Estimated by a model fitted to DFT

monoclinic Ga2O3, extra Cu atom between lattice sites paired with substitutional Re on the Ga site at nearest-neighbour distance; surrogate HSE06 (remark: shallow levels aren't counted); +2/+1 charge-state transition energy above the VBM 3.09 eV